orthorhombic Ca3GeO(001) on a SiO2(110) [I-42d] substrate; ML-r²SCAN+rVV10 (remark: this method failed a lab check); work of separation: 2.6 J m⁻²
non-crystalline P0.79Y0.21O2.29; ML-r²SCAN with HSE06's shift (remark: a learned potential made the glass; this method failed a lab check); predicted E_Tauc: 7.2 eV
interface of Pb0.5Sr0.5HfO3 with KNbO3 (substrate: Ca0.5Pb0.5Zr0.75Ti0.25O3(001)); an ML model of a dielectric-dependent hybrid with spin–orbit coupling (remark: this method failed a lab check); barrier height for electrons going from Sr0.5Pb0.5HfO3 to KNbO3: -1.9 eV
strontium hexafluorozirconate (SrZrF6) (space group No. 225); ML-r²SCAN; shear modulus of elasticity: 18 GPa
film of NiAl(110) on K-terminated KMgF3(001); ML-r²SCAN+rVV10 (remark: this method failed a lab check); work of separation: 0.3 J m⁻²
ScNi3Al2(01-12) slab (space group No. 164); an ML model of the study of adsorption in HSE06 (starting from r²SCAN's structures); HSE06 adsorption energy of S: -2.9 eV
non-crystalline Si0.57La0.24Ti0.19O1.88; ML-r²SCAN with HSE06's shift (remark: a learned potential made the glass; this method failed a lab check); predicted E_Tauc: 4.6 eV
Mg3Sc2InCuSe8 (space group No. 11); ML-r²SCAN and r²SCAN+rVV10; high-frequency relative permittivity: 7.9
LaSc3Bi12S24 (space group No. 11), for T = 300 K; ML-r²SCAN; lattice thermal conductivity κ_pure of isotopically pure material: 0.9 W m-1 K-1
Sr3Ti2Nb2GeO15 (space group P312), Al on Ti's site, in the growth that favours it most; ML-r²SCAN with HSE06 band edges (remark: further charges may be stable); formation energy for E_F in the middle of the band gap: 0.3 eV
trigonal ZrS2(0001) on a cubic CoSi2(111) substrate; ML-r²SCAN+rVV10 (remark: this method failed a lab check); work of separation: 0.7 J m⁻²
Sc on top of amorphous ZrO2; ML-r²SCAN (remark: a learned potential made the glass; this method failed a lab check); effective gate work function φ_m,eff: 3.6 eV
La4N2Se3 (space group No. 15), Br substituting for Se, at the allowed chemical potentials that minimize its formation energy; ML-r²SCAN+rVV10 with HSE06 band edges (remark: further charges may be stable); formation energy for E_F in the middle of the band gap: -1.1 eV
CeDySe3 (space group No. 62); ML-r²SCAN; valence-band hole effective mass: 9 m0
NbMo4PO12 (space group P42/mnm); ML-HSE; predicted E_g: 0.7 eV
amorphous Co50B39In11 oxide; ML-r²SCAN with HSE06's shift (remark: a learned potential made the glass; this method failed a lab check); predicted E_Tauc: 4.0 eV
BeAl2Te4 (space group No. 38); ML-r²SCAN+rVV10; shear modulus of elasticity: 21 GPa
Ba3AlN3 (space group No. 176); ML-r²SCAN; bulk elastic modulus: 45 GPa
a-Ga0.73In0.21Ge0.06; ML-r²SCAN+rVV10 (remark: a learned potential made the glass); Young's modulus (Y): 55 GPa
crystalline HfTiN2 on top of amorphous SiO2; ML-r²SCAN (remark: a learned potential made the glass); unrelaxed W_sep: 1.2 J m⁻²
K2Li12Te7 (space group No. 63); ML-SCAN; predicted E_g: 2.8 eV
LiTlAu2S2 (space group No. 137); ML-r²SCAN and r²SCAN+rVV10; high-frequency relative permittivity: 7.5
NiSi–β-Ga2O3(100) interface; ML-r²SCAN; interfacial energy: 0.4 J m⁻²
YGa7(BF4)8(110) slab (space group No. 121); ML-r²SCAN; surface energy per unit area: 0.1 J m⁻²